Estimates, from a fitted model

Columns: ML-estimated ionization energy [eV]; ML-estimated temperature of fusion [kelvin]; ML-estimated Young's modulus [GPa]
NaAs3S5: 6.0 626 27.7
TaS4: 5.3 1012 36.9
SiH6CNCl3: 7.7 342 11.8
Rb0.9K0.1I: 6.4 861 13.1
HfS1.14Se0.86: 6.6 1687 62
K3HoBr6: 6.9 970 18.0
Ni1.7Sn0.3N2: 5.5 1424 221
Nd4Ag8GeTe12: 5.2 1225 46.5
Na2CaCl4: 8.0 875 31.4
F-43m IrV4S8: 5.7 1394 106
Li3GaO3: 6.3 1487 137
Pnma EuInO3: 5.5 2086 176
Cu1.9Li0.1SnS3: 5.5 1055 66
CH6NGeI3: 5.5 493 14.1
BaCr3Cd2As3P2: 4.2 1383 91
Ti2HgS5: 6.1 1229 65
ZrS1.1Se0.9: 6.6 1554 60
RbK2As: 2.0 904 19.4